Surrogate-model predictions

Q: What does ML-predicted r²SCAN+rVV10 give for cubic Ir (110) on top of tetragonal Nb<sub>5</sub>Si<sub>3</sub> (110)?
A: The work of separation is 5.68 J/m².

Task: estimate the ML-predicted r²SCAN+rVV10 result for hexagonal Zr<sub>5</sub>Si<sub>3</sub> (0001) on top of rhombohedral TlBiS<sub>2</sub> (0001) (remark: this method failed a lab check: work of separation).
Answer: work of separation 1.49 J/m²

Task: estimate the ML-predicted r²SCAN+rVV10 result for P21212 Pd7Se4(010) on I4/mcm Ta5Ge3(110).
Answer: work of separation 3.75 J/m²

Q: What does ML-predicted r²SCAN+rVV10 give for L12 NbIr<sub>3</sub> (100) on top of rhombohedral LiPb (10-11)?
A: The work of separation is 3 J/m².

Q: What does ML-predicted r²SCAN+rVV10 give for fcc Pt (111) on top of tetragonal Co<sub>2</sub>B (101)?
A: The work of separation is 4.75 J/m².

Task: estimate the ML-predicted r²SCAN+rVV10 result for hexagonal V<sub>2</sub>AlC (0001) on top of rock-salt ThP (100).
Answer: work of separation 3.06 J/m²

Task: estimate the ML-predicted r²SCAN+rVV10 result for P4/mbm Nb3B2(100) on P63/mmc Tc(10-10).
Answer: work of separation 5.29 J/m²

Q: What does ML-predicted r²SCAN+rVV10 give for orthorhombic SrZrO<sub>3</sub> (001) on top of hexagonal SrCuAs (10-12)?
A: The work of separation is 1.37 J/m².

Q: What does ML-predicted r²SCAN+rVV10 give for fcc Rh (100) on top of tetragonal BaHI (001) (remark: this method failed a lab check: work of separation)?
A: The work of separation is 0.97 J/m².

Task: estimate the ML-predicted r²SCAN+rVV10 result for hexagonal Ti<sub>2</sub>AlC (0001) on top of hexagonal SrIn<sub>2</sub>P<sub>2</sub> (0001) (remark: this method failed a lab check: work of separation).
Answer: work of separation 2.84 J/m²

Q: What does ML-predicted r²SCAN+rVV10 give for orthorhombic Y<sub>3</sub>Ge<sub>5</sub> (011) on top of cubic CeO<sub>2</sub> (110) (remark: this method failed a lab check: work of separation)?
A: The work of separation is 1.9 J/m².

Task: estimate the ML-predicted r²SCAN+rVV10 result for cubic Laves phase PrPt<sub>2</sub> (100) on top of fcc Pb (100).
Answer: work of separation 1.93 J/m²